formula & symmetry & case & functional & remark & formation energy with the Fermi level at midgap [eV] \\
\hline
calcium cadmium sulfide CaCd$_{3}$S$_{4}$ & P$\bar{4}$3m & $\mathrm{S_{Cd}}$ center, Δμ at the growth limit of lowest defect ΔH$_{f}$ & ML-r2SCAN with HSE06 band edges & further charges may be stable & 2.13 \\